In place of calculations or measurements, all entries below give a machine-learned model's estimate of what the named method would yield. Some random noise has been added.

Estimated neutral binding energy (referenced to the two isolated neutral defects, positive if pairing is favoured) for the Ti_i defect as a nearest neighbour of an interstitial Pt atom in Si (estimated HSE06): 1.11 eV.
Estimated r2SCAN+rVV10 | an overlayer of Pt(111) on fluorite-type SrF2(110) with a sheet density of 1.3e15 O atoms per cm² at the buried interface (remark: this method failed a lab check: a work of adhesion's change between two substrates) | relaxed work of separation (cost per unit area of detaching the film, with the impurity on the more favourable face) | 0.6 J/m²
What does estimated r2SCAN give for the relaxed adhesion energy (work per area to split the interface, minimized over which surface keeps the impurity) of W(110) on LaAlO3(11-20) (rhombohedral perovskite structure) with 0.83 ML of B between them (remark: not checked against measurements)? 1.5 J/m2.
For the interface between Mo(110) and berlinite-type AlPO4(10-12) containing N at 12.6 atoms per nm² (remark: not checked against measurements), estimated r2SCAN gives the interfacial work of separation (both surfaces relaxed, impurity retained by the one that binds it more strongly) as 0.2 J/m².
For the nearest-neighbour pair of one Re atom in place of a host Ge atom and substitutional Na on the Ge site in Ge (Fd-3m), we find the estimated HSE06 neutral-pair binding energy to be about 1.90 eV.
According to estimated HSE06, the defect-pair binding energy (all species neutral, positive for attraction) for the nearest-neighbour pair of Na at a site normally held by Si and Ca on a host lattice site in silicon equals 3.2 eV.
When substitutional Si on the Ge site in the interfacial region of Pd/Ge(001) (remark: an idealized interface) is treated with estimated r2SCAN, the segregation energy (minimum dopant energy over interface sites minus its energy within the semiconductor) is -0.33 eV.
The estimated HSE06 pair binding energy (neutral charge states, negative if unbound) for the first-neighbour pair formed by substitutional Sr and Ga on the Ge sublattice in Ge (Fd-3m) is about 0.8 eV.
Our estimated r2SCAN estimate of the best-site segregation energy (interface minus semiconductor interior) for an extra C atom between lattice sites at the plane of contact between FeB4 and Si(110) (remark: an idealized interface) is about -1.9 eV.
Estimated impurity-modified work of separation for Mo(110)/Pd2Si(10-11) (Fe2P structure) with H at a coverage of 3/4 ML between film and substrate (remark: this method has passed no lab check, and failed one on pairs that react) (estimated r2SCAN+rVV10): 2.0 J/m².
The association energy (energy released on pairing, with all species neutral) obtained with estimated HSE06 for a complex of Mn substituting for Ge and one O atom in place of a host Si atom at nearest-neighbour separation in SiGe, ordered as zinc blende (the real alloy is random) is 2.2 eV.
Result for a film of Nb(110) on β-YF3-type YF3(010) with a sheet density of 3.6e14 F atoms per cm² at the interface (remark: not checked against measurements), estimated r2SCAN level, work of adhesion (energy per area to part the interface into relaxed surfaces, leaving the impurity where the energy is lower): 0.49 J/m².
The table lists the estimated HSE06 complex binding energy (sum of the two neutral formation energies minus that of the neutral pair) for the nearest-neighbour pair of C occupying one O site and the Cu interstitial in Y2O3 as 4.7 eV.
